However they are worded, all statements below give machine-learned estimates of the named method's results, not calculations or measurements. Some random noise has been added.

System: Cd(0001) on litharge-structured SnO(001) with 7.0 fluorine atoms per square nanometre trapped beneath the film (remark: not checked against measurements); functional: ML-predicted r2SCAN; impurity-modified work of separation: 0.4 J m-2.
The ML-predicted r2SCAN+rVV10 prediction for the relaxed separation work (lower of the values for leaving the impurity on the film or on the substrate) of the Ru(0001)/TaN(10-10) (tungsten carbide type) junction incorporating oxygen at 0.40 monolayer coverage (remark: this method has passed no lab check, and failed one on pairs that react) is 1.3 J m-2.
Based on ML-predicted r2SCAN, the impurity-modified work of separation for Co(0001) on molybdenum disilicide-structured MoSi2(001) with 8.2 atoms/nm² of nitrogen trapped beneath the film (remark: not checked against measurements) is estimated at 2.8 J m-2.
[ML-predicted r2SCAN+rVV10] The relaxed separation work (lower of the values for leaving the impurity on the film or on the substrate) for Pt(001) in contact with lithium niobate-structured LiTaO3(10-10) across an interface containing a sheet density of 6.4e14 fluorine atoms per cm² (remark: this method failed a lab check: a work of adhesion's change between two substrates) is 1.4 J m-2.
Within ML-predicted r2SCAN+rVV10, the work of separation after relaxation for an interface holding 2.4e14 atoms/cm² of carbon between Nb(110) and CrB-structured NbB(111) (remark: this method has passed no lab check, and failed one on pairs that react) comes to 4.5 J m-2.
Result for the interface between Ir(111) and rutile-structured RuO2(110) containing fluorine at an areal density of 7.7 nm^-2 (remark: this method has passed no lab check, and failed one on pairs that react), ML-predicted r2SCAN+rVV10 level, relaxed work of separation (cost per unit area of detaching the film, with the impurity on the more favourable face): 1.4 J m-2.
For the Cu(111)/B-terminated aluminium diboride-structured HfB2(0001) interface with oxygen at 0.38 monolayer coverage (remark: this method has passed no lab check, and failed one on pairs that react), the ML-predicted r2SCAN+rVV10 separation energy per unit area (after relaxation, impurity kept on the side that minimizes the energy) is about 1.65 J m-2.
For Ru(0001) in contact with matlockite-structured BiOCl(001) across an interface containing a sheet density of 7.9e14 carbon atoms per cm² (remark: not checked against measurements), we find the ML-predicted r2SCAN interfacial work of separation (both surfaces relaxed, impurity retained by the one that binds it more strongly) to be 0.07 J m-2.
Method: ML-predicted r2SCAN; property: relaxed separation work (lower of the values for leaving the impurity on the film or on the substrate); structure: Au(111) on Nb-terminated aluminium diboride-structured NbB2(0001) with an amount of carbon equivalent to 0.85 ML where the two meet (remark: not checked against measurements); value: 1.3 J m-2.
Note on the Y(0001)/β-YF3-structured YF3(010) interface with nitrogen impurities at 8.1e14 cm⁻² (remark: this method failed a lab check: a work of adhesion's change between two substrates): impurity-modified work of separation with ML-predicted r2SCAN+rVV10 is about 1.6 J m-2.
The separation energy per unit area (after relaxation, impurity kept on the side that minimizes the energy) obtained with ML-predicted r2SCAN for a layer of Pd(001) on a substrate of TaN-terminated TaN(10-11) (tungsten carbide type) with boron at a coverage of 0.83 ML sandwiched between them (remark: not checked against measurements) is 2.58 J m-2.
Going by ML-predicted r2SCAN, the film-substrate work of separation (including relaxation, with the impurity remaining on the surface where it is more stable) for TaN(10-10) (tungsten carbide type) covered first with hydrogen at a coverage of 1/2 ML and then with W(110) (remark: not checked against measurements) should be 1.1 J m-2.
For reference, the ML-predicted r2SCAN work of separation (relaxed separated slabs minus the joined interface, per unit area, with the impurity on its preferred side) for an overlayer of NiAl(110) on MnP-structured NiSi(111) with boron at a dose of 3.5e14 cm^-2 at the buried interface (remark: not checked against measurements) is 2.64 J m-2.
According to ML-predicted r2SCAN+rVV10, the relaxed separation energy per unit area for the Pb(001)/caesium chloride-structured RuSi(110) junction incorporating hydrogen at 1.17 monolayer coverage (remark: this method has passed no lab check, and failed one on pairs that react) equals about 0.7 J m-2.
